Surrogate-model predictions for materials that may not exist (not first-principles results)

tetragonal RbHgTb2Te4 [P4mm], (1 0 1) facet; ML-r²SCAN; r2SCAN-calculated hydrogen adsorption energy ΔE_H -0.13 eV
tetragonal AlRu5Ge4 [P4/mmm], (1 0 2) facet; an ML model of the study of adsorption in HSE06+D4 (starting from r2SCAN's structures); adsorption energy E_ads of OH calculated using HSE06 with the D4 dispersion correction -0.54 eV